Surrogate-model predictions for materials that may not exist (not first-principles results):

When TiMg2H in R3m is calculated with ML-optB86b-vdW, the estimated band gap Eg is 0.00 eV. When Pu8AlZn3Si2Ni6 in P-6c2 is calculated with ML-r²SCAN, the estimated band gap Eg is 0.00 eV. When Zr15V20Ir16Ru24 in F-43m is calculated with ML-r²SCAN, the estimated band gap Eg is 0.00 eV. When Ca2NiVO6 in C2/m is calculated with ML-r²SCAN, the estimated band gap Eg is 0.00 eV.